Estimated by a model fitted to DFT

Formula, Space group, Case, Theory, Remark, Result
4H-SiC, -, phosphorus incorporated on the silicon sublattice adjacent to a sodium interstitial (P_Si–Na_i), surrogate DFT-HSE06, shallow levels aren't counted, ε(2+/0) − Ev 2.74 eV
bixbyite In2O3, Ia-3, "interstitial In next to interstitial vanadium (V, which isn't a vacancy)", ML-predicted DFT-HSE06, shallow levels aren't counted, ε(2+/+) − Ev 2.32 eV